Neural-network predictions for possibly hypothetical materials (not simulated directly):

formula & functional & remark & modulus of elasticity [GPa] \\
\hline
melt-quenched amorphous Ge-Ga-Sn-O (cation ratio Ge:Ga:Sn = 66:28:6) & ML-r2SCAN+rVV10 & a learned potential made the glass & 62 \\